Estimates from a network trained on simulations for known or invented materials (not calculations):

When amorphous AlBO3 on GaN is calculated with ML-r²SCAN with hybrid band edges (remark: a learned potential made the glass; this method failed a lab check), the conduction band offset (CBO, AlBO3 relative to GaN) is 3.80 eV. We ran ML-r²SCAN with hybrid band edges on SiO0.8N0.8/1L-MoS2 (remark: a learned potential made the glass; this method failed a lab check) and found that its conduction band offset (CBO, Si1O0.8N0.8 relative to MoS2) is 2.47 eV. We ran ML-r²SCAN with hybrid band edges on GaNdO3/1L-MoSe2 (remark: a learned potential made the glass; this method failed a lab check; 4f levels left out) and found that its conduction band offset (CBO, GaNdO3 relative to MoSe2) is 2.06 eV. When Ga0.7Al0.3O0.91N0.39/Ge is calculated with ML-r²SCAN with hybrid band edges (remark: a learned potential made the glass; this method failed a lab check), the conduction band offset (CBO, Ga0.7Al0.3O0.91N0.39 relative to Ge) is 0.71 eV.